These calculated values have been blurred a little, so none is exact.

Method: approximate PBE0; property: transition level above valence band (+1/0); structure: boron replacing magnesium complexed with scandium replacing magnesium in magnesium oxide; value: about 6.01 eV.
We consider chlorine replacing oxygen complexed with indium replacing zinc in zinc oxide, for which the approximate r²SCAN lowest energy found relative to the nearest pair (charge +2, 3.23 Å apart) is -0.58 eV.
In approximate r²SCAN, the binding energy (positive if they attract) (C_Al(-2) + La_Al(0) → C_Al–La_Al(-2)) associated with carbon replacing aluminum complexed with lanthanum replacing aluminum in alpha-alumina (R-3c, rhombohedral) (remark: the host may rearrange around C_Al(-2)) is 1.30 eV.
Next is tungsten replacing indium complexed with an oxygen self-interstitial in c-indium oxide, where approximate HSE puts the binding energy (positive if they attract) (Fermi level at the host's own trapped hole's level) at -0.71 eV.
In this work, the hole barrier from the lower sheet into the upper for a bilayer with CdCl2 on top of SnSe2 (remark: this method failed a lab check: barrier for holes) at the approximate r2SCAN+rVV10 with HSE06 band edges level is 2.56 eV.
Entry for nitrogen replacing carbon complexed with a vacant carbon site in 4H-silicon carbide: approximate HSE binding energy (positive if they attract) (N_C(+1) + v_C(+2) → N_C–v_C(+3)) = about -1.06 eV.
At the approximate HSE level, the metastable transition level below conduction band (+4/+3) for fluorine replacing oxygen complexed with nitrogen replacing oxygen in hafnon (hafnium silicate) is about 6.91 eV.
Next is molybdenum hopping between interstitial positions in gallium nitride (q = +3, unpaired electrons: 3) (remark: If the spin changes on the way, to 1 unpaired electrons, the barrier in r2SCAN could be as low as 1.70 eV; If the spin changes on the way, to 1 unpaired electrons, the barrier in HSE06 could be as low as 1.93 eV), where approximate HSE puts the migration barrier (within the (0 0 1) plane) at about 2.15 eV.
